Calculated results with some random noise added

- baddeleyite-type hafnium oxide, In_Hf-Zr_Hf: approximate HSE06 (remark: the host may rearrange around In_Hf(+1)) pair binding energy (Fermi level at the host's own trapped hole's level, energy cost of separating the pair) -0.08 eV
- wurtzite aluminum nitride, S_N-N_i: approximate HSE06 (remark: the host may rearrange around S_N–N_i(+2)) pair binding energy ((S_N-N_i)•• from S_N• + N_i•, energy cost of separating the pair) -1.13 eV
- α-quartz silica, C_O-Ga_Si: approximate HSE06 (remark: C_O–Ga_Si(+1) has rearranged away from the named sites; C_O–Ga_Si can rearrange into a lower defect) ε(+1/0) − Ev 4.2 eV
- La2O3 (space group P-3m1), Ti migration by the interstitial mechanism, hexagonal, charge +2, unpaired electrons: 2: approximate r²SCAN (remark: The lowest form's or the saddle's largest moves, in the smaller cell and then in HSE06, add up to over 0.8 Å, so HSE06's value is less sure) migration barrier in the (0 0 1) plane 1.26 eV